Estimates for ideal, clean interfaces

Calculations on P-6m2 LiPd(10-10) on I4/mcm Ba3TiS5(001) with ML-r2SCAN+rVV10 (remark: this method failed a lab check: work of separation) yield a work of separation per unit area of 1.02 J m-2.

With ML-r2SCAN+rVV10, we obtain for ScB2 (0001) on hexagonal ZnS (0001)A (remark: this method failed a lab check: work of separation) a work of separation per unit area of 1.95 J m-2.

With ML-r2SCAN+rVV10, we obtain for Pnnm OsP2(101) on Im-3 IrP3(100) a work of separation per unit area of 2.49 J m-2.

With ML-r2SCAN+rVV10, we obtain for Pm-3m ScPd3(100) on Pc Ag2ZnSiS4(010) (remark: this method failed a lab check: work of separation) a work of separation per unit area of 1.66 J m-2.